Estimates for ideal, clean interfaces

TiTc(110) grown on LaPt₂(110) was studied in estimated r²SCAN+rVV10, where its separation work equals 3.68 J/m^2.
Within estimated r²SCAN+rVV10, hexagonal Co(0001) grown on SrZrN₂(101̄4) (remark: this method failed a lab check: work of separation) is found to have a separation work of 1.18 J/m^2.
Ti₂InN(0001) grown on BaAl₂O₄(0001) was studied in estimated r²SCAN+rVV10 (remark: this method failed a lab check: work of separation), where its separation work equals 2.5 J/m^2.
Y₃Ge₅(001) grown on Ti₂GaC(0001) was studied in estimated r²SCAN+rVV10, where its separation work equals 3.47 J/m^2.
Within estimated r²SCAN+rVV10, CsH(110) grown on CuInS₂(110) is found to have a separation work of 1.07 J/m^2.
I41/amd Mo2N(001) on R-3m KPrS2(10-14) was studied in estimated r²SCAN+rVV10 (remark: this method failed a lab check: work of separation), where its separation work equals 1.23 J/m^2.
Within estimated r²SCAN+rVV10, ZrRh₃(110) grown on PtSn₂(111) is found to have a separation work of 3.3 J/m^2.
CsICl₂(011̄2) grown on Ba₃Nb₂O₈(0001) was studied in estimated r²SCAN+rVV10, where its separation work equals 0.26 J/m^2.
AuZn(110) grown on SiTe₂(0001) was studied in estimated r²SCAN+rVV10, where its separation work equals 0.89 J/m^2.
Within estimated r²SCAN+rVV10, R-3m RbLaS2(0001) on Fm-3m Cs2PbCl6(111) is found to have a separation work of 0.42 J/m^2.
Pm-3n Nb3Ge(100) on P63/mmc BN(0001) was studied in estimated r²SCAN+rVV10 (remark: this method failed a lab check: work of separation), where its separation work equals 0.51 J/m^2.
Within estimated r²SCAN+rVV10, Ni(100) grown on MgH₂(101) (remark: this method failed a lab check: work of separation) is found to have a separation work of 2.52 J/m^2.
Within estimated r²SCAN+rVV10, R-3m SmSI(0001) on R-3m RbYS2(10-11) is found to have a separation work of 0.21 J/m^2.
HoHg(110) grown on K₂PdCl₄(001) was studied in estimated r²SCAN+rVV10 (remark: this method failed a lab check: work of separation), where its separation work equals 1.59 J/m^2.
Sb₂Te(0001) grown on TaO₂(110) was studied in estimated r²SCAN+rVV10, where its separation work equals 0.66 J/m^2.
Co₂MnGa(110) grown on Zr₅Si₃(101̄0) was studied in estimated r²SCAN+rVV10, where its separation work equals 3.9 J/m^2.